Machine-learning estimates, not calculations

| formula | theory | remark | ideal work of separation [J/m2] |
|---|---|---|---|
| orthorhombic HfSi(110) on an A15 W(100) substrate | ML-r2SCAN+rVV10 | - | 4.7 |
| trigonal CaMg2As2(0001) on a cubic PbSe(110) substrate | ML-r2SCAN+rVV10 | - | 0.6 |
| AlB2-type ThNi2(10-10) on a tetragonal MoSi2(110) substrate | ML-r2SCAN+rVV10 | - | 4.2 |
| cubic ZnGa2O4(100) on a cubic NbRuSb(100) substrate | ML-r2SCAN+rVV10 | - | 2.4 |
| orthorhombic YSi(001) on an orthorhombic NiSi(001) substrate | ML-r2SCAN+rVV10 | - | 2.7 |
| orthorhombic CaAg(001) on a rhombohedral BiAlO3(11-20) substrate | ML-r2SCAN+rVV10 | this method failed a lab check: work of separation | 2.5 |
| P6/mmm ZrB2(10-11) on P63/mmc Tm(0001) | ML-r2SCAN+rVV10 | - | 3.3 |
| ζ-Fe2N-type W2C(010) on a hexagonal SrPd5(10-10) substrate | ML-r2SCAN+rVV10 | - | 4.2 |
| tetragonal Sn(110) on a hexagonal WC(10-11) substrate | ML-r2SCAN+rVV10 | - | 2.7 |
| hexagonal TiSe(10-10) on a cubic Yb(100) substrate | ML-r2SCAN+rVV10 | - | 1.4 |
| P63/mmc AuSn(0001) on I4/mmm TaNi2(110) | ML-r2SCAN+rVV10 | - | 2.6 |
| V2C(110)/Co(0001) interface | ML-r2SCAN+rVV10 | this method has passed no lab check, and failed one on pairs that react | 4.2 |
| TaN(10-10) [P-62m] on a mullite-type Bi2Al4O9(010) substrate | ML-r2SCAN+rVV10 | this method failed a lab check: work of separation | 2.1 |
| trigonal MgBe2N2(0001) on a layered hexagonal MgMoN2(10-10) substrate | ML-r2SCAN+rVV10 | - | 1.3 |
| hexagonal Co(10-11) on an orthorhombic Te2SO7(110) substrate | ML-r2SCAN+rVV10 | this method failed a lab check: work of separation | 1.6 |
| C-terminated Ti3AlC(111)/Na(110) interface | ML-r2SCAN+rVV10 | this method has passed no lab check, and failed one on pairs that react | 1.5 |
| Pm-3m TbMg(111) on Fm-3m PrH2(111) | ML-r2SCAN+rVV10 | - | 1.5 |
| Pm-3m Ti3InN(110) on Fm-3m YSe(100) | ML-r2SCAN+rVV10 | - | 2.3 |
| Fm-3m TaC(100) on R-3m CuFeO2(01-12) | ML-r2SCAN+rVV10 | this method failed a lab check: work of separation | 2.1 |
| face-centered cubic Pb(110) on a ζ-Fe2N-type W2C(010) substrate | ML-r2SCAN+rVV10 | - | 2.2 |
| W-terminated W2B(001)/Ag(001) interface | ML-r2SCAN+rVV10 | this method has passed no lab check, and failed one on pairs that react | 3.3 |
| tetragonal TiAl3(001) on a tetragonal FePd(101) substrate | ML-r2SCAN+rVV10 | - | 3.7 |
| tetragonal Y2BiO2(101) on a cubic CaF2(111) substrate | ML-r2SCAN+rVV10 | this method failed a lab check: work of separation | 0.9 |
| MoSi-terminated Mo3Si(001)/Al3Sc(111) interface | ML-r2SCAN+rVV10 | this method has passed no lab check, and failed one on pairs that react | 3.2 |